Learned estimates of DFT results for possibly hypothetical materials (not simulated directly)

Calculations on Ga2In2Mg3Se9(101) surface [Pmc2_1] with ML-r2SCAN+rVV10 yield a surface energy of 0.56 J/m2.
Calculations on InSiTe [R-3m] with ML-r2SCAN+rVV10 yield a hole mass of 0.294 m_e.
With ML-r2SCAN+U, we obtain for F17Mn12O7 [P1] a mean electron mass of 6.1 m_e.
With ML-HSE06 + spin-orbit coupling, we obtain for Al0.1875Ga0.8125N/In0.375Al0.625N on AlN(0001) (remark: this method failed a lab check) an electron barrier from the first layer into the second of -0.73 eV.
Calculations on RuAl(110) on MgAl2O4(001) (spinel structure) with ML-r2SCAN+rVV10 with HSE06 band edges yield an electron barrier of 3.25 eV.
With ML-r2SCAN+rVV10, we obtain for ordered Ba2Ge0.5Si0.5Se4(010) surface [Pmc2_1] an ionization energy of 4.66 eV.
Calculations on the Ti2Cu3/Si(111) interface, with segregated Ga with ML-r2SCAN yield an interface energy of -0.16 J/m².
Calculations on the Sr0.5Ca0.5ZrO3/AgTa0.25Sb0.75O3 heterojunction on a (001) KNbO3 substrate with an ML model of a dielectric-dependent hybrid + spin-orbit coupling (remark: this method failed a lab check) yield an electron barrier from the first layer into the second of -3.10 eV.
Calculations on the In0.875Al0.125As0.0625P0.9375/In0.1875Al0.8125P0.0625Sb0.9375 heterojunction on a (110) InP substrate with ML-HSE06 + spin-orbit coupling (remark: this method failed a lab check) yield a hole barrier from the first layer into the second of -1.04 eV.
Calculations on non-crystalline Se-Ge-Si (9 at.% Ge and 3 at.% Si, balance Se) with ML-r2SCAN with HSE06's shift (remark: a learned potential made the glass; this method failed a lab check) yield an estimated Tauc gap of 1.60 eV.
With ML-HSE06, we obtain for Cl2FrTl [R-3m] an estimated band gap of 4.38 eV.
Calculations on La(111) on ZnO(11−20) (wurtzite structure) with ML-r2SCAN+rVV10 (remark: this method failed a lab check) yield a work of separation of 2.41 J/m².
Calculations on P63/mmc Os(0001) on Pbam PbZrO3(001) with ML-r2SCAN+rVV10 with HSE06 band edges (remark: this method failed a lab check) yield an electron barrier of 1.17 eV.
Calculations on the β-Al0.5In0.5GaO3/β-Ga2O3 heterojunction on a (−201) β-Al0.5In0.25Ga1.25O3 substrate with an ML model of a dielectric-dependent hybrid + spin-orbit coupling (remark: this method failed a lab check) yield a hole barrier from the first layer into the second of 0.37 eV.
Calculations on amorphous Ge31Si25Se28Te16 with an ML model of a learned potential yield a density of 4.20 g/cm³.
With ML-r2SCAN+rVV10, we obtain for Pnma SrTa2O6(100) on Pmn21 Cu3PSe4(010) (remark: this method failed a lab check) a work of separation of 0.61 J/m².
Calculations on copper dissolved at low concentration in columbium with ML-r2SCAN yield a heat of solution from its element of 0.46 eV.
Calculations on the (100) surface of NdLiSe2 [P21/c] with ML-r2SCAN yield a surface energy of 0.52 J/m2.
Calculations on Mg2Mn2SbSn(001) surface [P4mm] with ML-r2SCAN yield a surface energy of 0.60 J/m2.
Calculations on Ba0.5Sr0.5HfO3/LaYO3 on LaScO3(001) with an ML model of a dielectric-dependent hybrid + spin-orbit coupling (remark: this method failed a lab check) yield a hole barrier from the first layer into the second of -0.42 eV.
Calculations on amorphous Ta44Ge34B22 oxide with ML-r2SCAN+rVV10 (remark: a learned potential made the glass) yield a density of 5.31 g/cm³.
Calculations on amorphous Sb37Ge9Se54 with ML-r2SCAN+rVV10 (remark: a learned potential made the glass) yield a density of 5.14 g/cm³.
Calculations on As on Se's site in SrCa2Se3 [P-3m1] with ML-HSE06 (remark: further charges may be stable) yield a transition level above valence band (+1/0) of 0.38 eV.
With ML-r2SCAN+rVV10 with HSE06 band edges, we obtain for the CoGe2(201)/LiF(100) contact (remark: this method failed a lab check) an electron barrier of 5.58 eV.